Approximate values: calculated results with some random noise added.

For the CBM of BaSb2O6 relative to LiI for P-31m BaSb2O6(11-20) on Fm-3m LiI(100), the approximate r2SCAN+rVV10 with HSE06 band edges value is about -3.28 eV.
Evaluating the pair binding energy (Cl_O[+] + Mg_Zr[2-] → (Cl_O-Mg_Zr)[-], > 0 is attractive) for magnesium on the zirconium site paired with chlorine on the oxygen site (MgZr–ClO) in baddeleyite (ZrO2) with approximate r²SCAN gives about 2.1 eV.
System: the calcium cyanamide (01-12)/cadmium telluride (110) heterojunction; functional: approximate r2SCAN+rVV10 with HSE06 band edges; CBM of CaCN2 relative to CdTe: about 3.15 eV.
Entry for W migration by the interstitial mechanism in ZnTe (F-43m, zinc-blende, charge 0, unpaired electrons: 4) (remark: The search reached its limit of time before it had tried every likely hop, so a lower path is likelier than usual): approximate HSE06 migration barrier for 3D diffusion = about 0.5 eV.
The table lists the approximate r²SCAN E(impurity at interface) − E(impurity in bulk Si) for substitutional N on Ge or Si sites at the Ge/Si(001) interface (2D concentration of 1.69×10¹⁴ atoms per cm²) (remark: another sort of site lies lower) as -0.01 eV.
[approximate HSE06 + SOC] The VBM of Si0.96875Sn0.03125 relative to Si0.46875Ge0.53125 for Si0.96875Sn0.03125/Si0.46875Ge0.53125 on Si0.5Ge0.5(001) is about -0.3 eV.
The approximate r2SCAN+rVV10 with HSE06 band edges data give the CBM of ScOBr relative to WSi2N4 for the 2D heterostructure scandium oxybromide/WSi2N4 as about -0.25 eV.
For In0.5Ga0.5As0.875Sb0.125/In0.625Al0.125Ga0.25As on AlP0.3125Sb0.6875(001), approximate HSE06 + SOC gives the CBM of In0.625Al0.125Ga0.25As relative to In0.5Ga0.5As0.875Sb0.125 as about -0.06 eV.
Within the approximate HSE06 approximation, the ΔE (interface interstitial minus main interface site) for H_i at the In0.5Ga0.5P/GaAs(001) heterointerface (2D concentration of 1.56×10¹⁴ atoms per cm²) takes the value about 0.0 eV.
Modelling S on P's site next to a vacancy of Ga in zinc-blende GaP (F-43m) (remark: at or just beyond a band edge in HSE06) with approximate HSE06, one finds that the donor level (+/0) below Ec is about 1.91 eV.
For reference, the approximate r2SCAN+rVV10 with HSE06 band edges VBM of HfNI relative to BiOI for the 2D heterostructure bismuth oxyiodide/hafnium nitride iodide (remark: unreliable, as it has next to no gap; this method failed a lab check: barrier for holes) is 1.30 eV.
